compound & theory & result \\
\hline
Fd-3m MgAl2O4(110) on Fm-3m GeTe(100), fit 2 & ML-r2SCAN+rVV10 with HSE06 band edges & band offset CBM(MgAl2O4) − CBM(GeTe) 2.8 eV \\
ZrSe2(0001) (P-3m1) on top of MoS2(0001) (P63/mmc) & ML-r2SCAN+rVV10 with HSE06 band edges & band offset CBM(ZrSe2) − CBM(MoS2) -0.8 eV \\
CaIn2P2(0001) (P63/mmc) on top of Na3P(0001) (P63/mmc), lattice match 3 & ML-r2SCAN+rVV10 with HSE06 band edges & band offset CBM(CaIn2P2) − CBM(Na3P) 1.0 eV \\
CaSe(100) (Fm-3m) on top of InGa3N4(010) (Cm) [wurtzite (11-20)] & ML-r2SCAN+rVV10 with HSE06 band edges & band offset CBM(CaSe) − CBM(InGa3N4) 0.9 eV \\
Fm-3m Li2Se(110) on P63mc CdO(10-10) & ML-r2SCAN+rVV10 with HSE06 band edges & band offset CBM(Li2Se) − CBM(CdO) 3.3 eV \\
AlGaAs2(001) (P-4m2) [zincblende (100)] on top of In4Sn3O12(001) (P-1) & ML-r2SCAN+rVV10 with HSE06 band edges & band offset CBM(AlGaAs2) − CBM(In4Sn3O12) 1.8 eV \\
Fm-3m KCl(100) on C2/m Ga2O3(100) & ML-r2SCAN+rVV10 with HSE06 band edges & band offset CBM(KCl) − CBM(Ga2O3) 2.5 eV \\
ZnSe2(100) (Pa-3) on top of Ca2AsI(10-14) (R-3m) & ML-r2SCAN+rVV10 with HSE06 band edges & band offset CBM(ZnSe2) − CBM(Ca2AsI) -0.4 eV \\
R-3m CdCN2(01-12) on I41/amd TiO2(101) & ML-r2SCAN+rVV10 with HSE06 band edges & band offset CBM(CdCN2) − CBM(TiO2) 1.8 eV \\
Bi2TeO5(100) (Aem2) on top of SnF3(100) (Fm-3m) & ML-r2SCAN+rVV10 with HSE06 band edges & band offset CBM(Bi2TeO5) − CBM(SnF3) -0.3 eV \\
ZnAl2O4(100) (Fd-3m) on top of La2TiO5(001) (Pnma) & ML-r2SCAN+rVV10 with HSE06 band edges & band offset CBM(ZnAl2O4) − CBM(La2TiO5) 0.4 eV \\
BaF2(110) (Fm-3m) on top of Ca4As2O(101) (I4/mmm) & ML-r2SCAN+rVV10 with HSE06 band edges & band offset CBM(BaF2) − CBM(Ca4As2O) 0.8 eV \\
MgSe2(100) (Pa-3) on top of Ac2O3(0001) (P-3m1) & ML-r2SCAN+rVV10 with HSE06 band edges & band offset CBM(MgSe2) − CBM(Ac2O3) -1.3 eV \\
Fm-3m Rb2O(110) on R-3 La4Ti3O12(0001) & ML-r2SCAN+rVV10 with HSE06 band edges & band offset CBM(Rb2O) − CBM(La4Ti3O12) 0.2 eV \\
CaI2(0001) (P-3m1) on top of BaSiN2(010) (Cmce) & ML-r2SCAN+rVV10 with HSE06 band edges & band offset CBM(CaI2) − CBM(BaSiN2) -3.4 eV \\
CaSe(100) (Fm-3m) on top of RuSe2(100) (Pa-3) & ML-r2SCAN+rVV10 with HSE06 band edges & band offset CBM(CaSe) − CBM(RuSe2) 1.5 eV \\
Y2O3(110) (Ia-3) on top of BaBr2(101) (Pnma) & ML-r2SCAN+rVV10 with HSE06 band edges & band offset CBM(Y2O3) − CBM(BaBr2) 0.7 eV \\
MgRh2O4(100) (Fd-3m) on top of Cu2CdGeTe4(001) (I-42m) & ML-r2SCAN+rVV10 with HSE06 band edges & band offset CBM(MgRh2O4) − CBM(Cu2CdGeTe4) 1.5 eV \\
F-43m GaN(110) on P21/c Ba3As14(010) & ML-r2SCAN+rVV10 with HSE06 band edges & band offset CBM(GaN) − CBM(Ba3As14) 0.1 eV \\
Fmmm Rb2P3(001) on P63/mmc BaAgAs(10-10) & ML-r2SCAN+rVV10 with HSE06 band edges & band offset CBM(Rb2P3) − CBM(BaAgAs) 0.6 eV \\
YPtSb(110) (F-43m) on top of AgLaOS(102) (P4/nmm) & ML-r2SCAN+rVV10 with HSE06 band edges & band offset CBM(YPtSb) − CBM(AgLaOS) 0.1 eV \\
Fm-3m KI(100) on I-42m Cu2HgSiTe4(001) & ML-r2SCAN+rVV10 with HSE06 band edges & band offset CBM(KI) − CBM(Cu2HgSiTe4) 2.1 eV \\
BaF2(110) (Fm-3m) on top of Rb2CaH4(001) (I4/mmm) & ML-r2SCAN+rVV10 with HSE06 band edges & band offset CBM(BaF2) − CBM(Rb2CaH4) 0.7 eV \\
Mg4Nb2O9(0001) (P-3c1) on top of SrTe(100) (Fm-3m) & ML-r2SCAN+rVV10 with HSE06 band edges & band offset CBM(Mg4Nb2O9) − CBM(SrTe) -0.1 eV \\
Ge2As2Te5(0001) (P-3m1) on top of SrMoO4(112) (I41/a) & ML-r2SCAN+rVV10 with HSE06 band edges & band offset CBM(Ge2As2Te5) − CBM(SrMoO4) -1.3 eV \\
P63/mmc MgMoN2(10-12) on P42/ncm AuBr(001) & ML-r2SCAN+rVV10 with HSE06 band edges & band offset CBM(MgMoN2) − CBM(AuBr) 0.0 eV \\
LiF(100) (Fm-3m) on top of Ca2SnO4(010) (Pbam) & ML-r2SCAN+rVV10 with HSE06 band edges & band offset CBM(LiF) − CBM(Ca2SnO4) 4.4 eV \\
NaScO2(10-14) (R-3m) on top of SiO2(10-11) (P3221), lattice match 2 & ML-r2SCAN+rVV10 with HSE06 band edges & band offset CBM(NaScO2) − CBM(SiO2) -0.3 eV \\
GeTe(11-20) (R3m) on top of LaOBr(001) (P4/nmm) & ML-r2SCAN+rVV10 with HSE06 band edges & band offset CBM(GeTe) − CBM(LaOBr) -1.3 eV \\
P-3m1 SnS2(0001) on F-43m BeSe(100) & ML-r2SCAN+rVV10 with HSE06 band edges & band offset CBM(SnS2) − CBM(BeSe) -2.7 eV \\
Ca2SiO4(010) (Pnma) on top of AlSb(110) (F-43m) & ML-r2SCAN+rVV10 with HSE06 band edges & band offset CBM(Ca2SiO4) − CBM(AlSb) 1.1 eV \\
Pmmm KAuO2(001) on I4/mmm Bi2O2Se(112), fit 2 & ML-r2SCAN+rVV10 with HSE06 band edges & band offset CBM(KAuO2) − CBM(Bi2O2Se) 2.3 eV \\